Estimates, from a fitted model

# ML-estimated band gap [electronvolts]; ML-estimated high-frequency dielectric constant
Zn$_{0.42}$Mn$_{2.58}$O$_{4}$ | 2.19 5.0
CsYSnS$_{4}$ | 2.66 4.67
Li$_{2}$SrGeSe$_{0.4}$S$_{3.6}$ | 3.42 4.68
CuAlS$_{0.3}$Te$_{1.7}$ | 2.19 7.3
Gd$_{2}$Si$_{2}$Se$_{7}$ | 2.05 6.9
Li$_{2}$TeS$_{0.3}$Mo$_{0.7}$O$_{6}$ | 3.98 3.39
orthorhombic CeTeO (Pnma) | 1.08 8.6
orthorhombic LuGaS$_{3}$ (Pnma) | 2.89 5.5
Na$_{2}$Zr$_{3}$I$_{14}$ | 2.16 4.85
Sc$_{2}$C$_{2}$O$_{7}$ | 5.73 3.26
Yb$_{2}$SeS$_{2}$ | 2.05 6.8
Ge$_{0.84}$Sn$_{0.16}$O$_{2}$ | 4.33 3.79
Al2Sn2S5 | 2.26 7.1
InS$_{6}$NbSr$_{2}$ | 1.55 7.2
Zn$_{0.22}$Cd$_{0.78}$Te | 1.61 7.2
Ba2Ca2B3.92Al0.08O10 | 5.69 2.88
CdLaAgTe$_{2}$Se | 1.37 8.6
Rb$_{3}$K(MoO$_{4}$)$_{2}$ | 4.76 2.75
Pr2Ti2S2O5 (I4/mmm) | 1.92 5.9
Sr$_{0.1}$Mg$_{1.9}$Si | 0.79 13.9
S$_{0.61}$Ga$_{0.39}$ | 2.97 5.5
Li$_{3}$MgMnP$_{3}$ | 1.06 8.1
TlSn2Cl5 | 3.69 4.67
Pr$_{2}$Hf$_{2}$S$_{7}$ | 1.51 8.0